Approximate values from a learned model for materials that may not exist (not first-principles results).

formula & symmetry & functional & result \\
\hline
Ba$_{2}$GeF$_{6}$ & I4/mmm, tetragonal & ML-r2SCAN and HSE06 & electronic dielectric constant 2.58 \\
TlCaPdF5 & Imma & ML-HSE & estimated band gap E$_{g}$ 2.54 eV \\